Crystal & Symmetry & System & Functional & Remark & Ionization potential [eV] \\
\hline
GeWO4 & P-42_1m & (110) facet, from the bulk band edges & ML-r²SCAN & - & 6.0 \\
BaPtTeO6 & P312 & (2-1-14) surface, from the bulk band edges & ML-r²SCAN & - & 6.3 \\
YBi7Ge6O24 & R3 & (21-34) surface, from the bulk band edges & ML-HSE & - & 7.4 \\
Zn8Ge3Pt9O32 & C2/c & (001) facet, from the bulk band edges & ML-r2SCAN+U & - & 6.5 \\
Ca3Al2As4 & Pnnm & (110) surface, from the bulk band edges & ML-r2SCAN+rVV10 & - & 3.8 \\
BiAl3Te6 & P-31m & (11-22) surface, from the bulk band edges & ML-HSE & - & 5.7 \\
Ba4HfSnPtO10 & P4/nmm & (100) surface, from the bulk band edges & ML-r²SCAN & - & 4.3 \\
MgMnSb2O6 & C2/c & (100) facet, from the bulk band edges & ML-HSE & - & 5.3 \\
HfTi3O8 & P2/c & (100) facet, from the bulk band edges & ML-r²SCAN & - & 8.0 \\
GaSiHSe & Pnma & (101) surface, from the bulk band edges & ML-r2SCAN+rVV10 & - & 5.4 \\
LaMg3P3 & P63/mmc & (10-12) surface, from the bulk band edges & ML-HSE & - & 4.6 \\
NaNdSn2O6 & R3 & (12-32) facet, from the bulk band edges & ML-HSE & 4f levels left out & 7.5 \\
Ca2Gd6Ti4O19 & P2_1/c & (11-1) facet, from the bulk band edges & ML-r²SCAN & - & 6.2 \\
SrMnS2 & Cmcm & (110) facet, from the bulk band edges & ML-r2SCAN+rVV10 & - & 4.5 \\
LaCuCdSe3 & P2_1/m & (100) facet, from the bulk band edges & ML-HSE & - & 5.8 \\
AgZnF3 & Cmcm & (010) facet, from the bulk band edges & ML-HSE & - & 7.1 \\
KNdS2 & R-3m & (0001) facet, from the bulk band edges & ML-r2SCAN+rVV10 & 4f levels left out & 2.5 \\
LiAgF4 & I4/mcm & (112) facet, from the bulk band edges & ML-r²SCAN & - & 9.5 \\
C14H14N2O4S & P-1 & (221) facet, from the bulk band edges & ML-HSE & - & 6.1 \\
lanthanum dioxymonocyanamide (La2O2(CN2)) & P-3m1 & (0001) facet, from the bulk band edges & ML-HSE & - & 6.2 \\
VAsPO7 & Fdd2 & (010) facet, from the bulk band edges & ML-r2SCAN+U & - & 8.3 \\
GeIn3O8 & P-1 & (10-2) facet, from the bulk band edges & ML-r²SCAN & - & 6.7 \\
Rb2NpF7 & C2/c & (10-1) facet, from the bulk band edges & ML-r²SCAN & - & 6.8 \\
Sr2Nb2O7 & C2/m & (010) surface, from the bulk band edges & ML-HSE & - & 6.3 \\
TlNdP2S7 & P2_1/c & (110) facet, from the bulk band edges & ML-r2SCAN+rVV10 & 4f levels left out & 6.3 \\
BaSeFeF7 & P2_1/c & (10-2) facet, from the bulk band edges & ML-HSE & - & 8.2 \\
Ba3W2O9 & R-3m & (0001) facet, from the bulk band edges & ML-HSE & - & 5.8 \\
PTeS3 & P2_1/c & (010) facet, from the bulk band edges & ML-HSE & - & 6.0 \\
Eu4OCl6 & P63mc & (10-10) surface, from the bulk band edges & ML-HSE & - & 4.4 \\
RbCu3Al4O8 & R-3m & (0001) facet, from the bulk band edges & ML-r²SCAN & - & 2.0 \\
BaSb2F8 & C2/m & (001) surface, from the bulk band edges & ML-HSE & - & 7.3 \\
SiI & P-3m1 & (10-13) surface, from the bulk band edges & ML-r2SCAN+rVV10 & - & 5.0 \\